Machine-learning estimates, not calculations

Crystal  Theory  Remark  Result
Im-3m Mo(110) on P-421c Pd4Se(100)  estimated r²SCAN+rVV10  -  interface separation energy 4.56 J m⁻²
anti-ThCr2Si2-type La₂BiO₂ (103) with a cubic ZrRh₃ (100) overlayer  estimated r²SCAN+rVV10  -  interface separation energy 2.24 J m⁻²
tetragonal Ba₂Nb₅O₉ (001) with a CsCl-type TiTc (100) overlayer  estimated r²SCAN+rVV10  -  interface separation energy 2.32 J m⁻²
Fd-3m LiGa(111) on Pm-3m Na3OCl(100)  estimated r²SCAN+rVV10  this method failed a lab check: work of separation  interface separation energy 1.03 J m⁻²
cubic TmMg (100) with a hexagonal MgB₂ (0001) overlayer  estimated r²SCAN+rVV10  -  interface separation energy 4.57 J m⁻²
B-terminated HfB₂ (0001)/Ti (0001) interface  estimated r²SCAN+rVV10  this method has passed no lab check, and failed one on pairs that react  work of interfacial separation per unit area 6.85 J m⁻²
tetragonal CuAl₂ (211) with a face-centered cubic Pd (111) overlayer  estimated r²SCAN+rVV10  -  interface separation energy 4.42 J m⁻²
cubic PtP₂ (100) with an inverse perovskite Ti₃InN (110) overlayer  estimated r²SCAN+rVV10  this method failed a lab check: work of separation  interface separation energy 3.9 J m⁻²
orthorhombic LaOS (201) with a face-centered cubic Au (100) overlayer  estimated r²SCAN+rVV10  this method failed a lab check: work of separation  interface separation energy 0.92 J m⁻²
chalcopyrite CaGeN₂ (001) with a body-centered cubic Mo (111) overlayer  estimated r²SCAN+rVV10  this method failed a lab check: work of separation  interface separation energy 3.19 J m⁻²
monoclinic Pb₂O₃ (10-1) with a chalcopyrite CaGeN₂ (001) overlayer  estimated r²SCAN+rVV10  -  interface separation energy 1.58 J m⁻²
rhombohedral Bi₂Te₂S (0001) with an α-Ga (001) overlayer  estimated r²SCAN+rVV10  this method failed a lab check: work of separation  interface separation energy 0.51 J m⁻²
cubic CoGa (110) with a tetragonal TiSb₂ (110) overlayer  estimated r²SCAN+rVV10  -  interface separation energy 2.23 J m⁻²
hexagonal PtSb (10-11) with a tetragonal Pt₂Si (101) overlayer  estimated r²SCAN+rVV10  -  interface separation energy 2.48 J m⁻²
Pnma SrIn2O4(001) on Fm-3m SrS(100)  estimated r²SCAN+rVV10  -  interface separation energy 0.87 J m⁻²
orthorhombic IrGe (101) with a tetragonal Nb₅Se₄ (110) overlayer  estimated r²SCAN+rVV10  -  interface separation energy 1.65 J m⁻²